Machine-learning estimates, not calculations

ML-predicted r2SCAN+rVV10 run on NbSi₂(0001)/YCo₅(0001) interface finished: interface separation energy = 5.27 J/m²
ML-predicted r2SCAN+rVV10 run on Pm-3m NiAl(110) on I-42d AgGaSe2(101) (remark: this method failed a lab check: work of separation) finished: interface separation energy = 1.44 J/m²
ML-predicted r2SCAN+rVV10 run on SrSn(010)/BiTaO₄(110) interface (remark: this method failed a lab check: work of separation) finished: interface separation energy = 1.51 J/m²
ML-predicted r2SCAN+rVV10 run on AuSn(101̄0)/SrPd₅(112̄1) interface finished: interface separation energy = 2.44 J/m²